Machine-learning estimates, not calculations

1. Y2BiO2(001) on CaZrO3(100): estimated r2SCAN+rVV10 (remark: this method failed a lab check: work of separation) work of separation 1.53 J/m²
2. C2/m Pt3Si(110) on Fm-3m LaSb(100): estimated r2SCAN+rVV10 work of separation 2.19 J/m²
3. Fd-3m La2Hf2O7(110) on F-43m ScPdSb(110): estimated r2SCAN+rVV10 work of separation 1.01 J/m²
4. YPO4(100) on rhombohedral InSe(0001): estimated r2SCAN+rVV10 work of separation 0.29 J/m²
5. hexagonal La(0001) on Hf5Ge3(10-10): estimated r2SCAN+rVV10 work of separation 2.62 J/m²
6. LiZn(100) on RuAl(100): estimated r2SCAN+rVV10 work of separation 4.31 J/m²
7. Pnma NiSi(111) on P4/mmm FePd(001): estimated r2SCAN+rVV10 work of separation 4.24 J/m²
8. BaNiF6(10-10) on SrZrN2(10-14): estimated r2SCAN+rVV10 work of separation 2.6 J/m²
9. LaPt2(110) on KTaO3(110): estimated r2SCAN+rVV10 (remark: this method failed a lab check: work of separation) work of separation 1.63 J/m²
10. AlB2(10-12) on cubic GaN(110): estimated r2SCAN+rVV10 (remark: this method failed a lab check: work of separation) work of separation 2.13 J/m²
11. ZrO2-terminated BaZrO3(001) (cubic perovskite type) covered by Y(0001): estimated r2SCAN+rVV10 (remark: this method failed a lab check: a work of adhesion's change between two substrates) work of separation 1.66 J/m²
12. R-3m Bi2Te3(0001) on Fm-3m GeTe(111): estimated r2SCAN+rVV10 work of separation 0.42 J/m²
13. NiAl(111) on Au(111): estimated r2SCAN+rVV10 work of separation 2.93 J/m²
14. Bi(01-12) on SrAg5(0001): estimated r2SCAN+rVV10 work of separation 1.37 J/m²
15. rhombohedral MoS2(0001) on Cu2CdSiTe4(103): estimated r2SCAN+rVV10 work of separation 0.27 J/m²
16. SnO(001) (litharge type) covered by Cu3Au(111): estimated r2SCAN+rVV10 (remark: this method failed a lab check: a work of adhesion's change between two substrates) work of separation 1.21 J/m²